InSbTe glass (atomic ratio In:Sb:Te = 11:42:47) by ML-r2SCAN+rVV10 (remark: a learned potential made the glass) → density 6.0 g/cm³
amorphous Zr68Ni27Al5 by ML-r2SCAN (remark: a learned potential made the glass) → density 6.9 g/cm³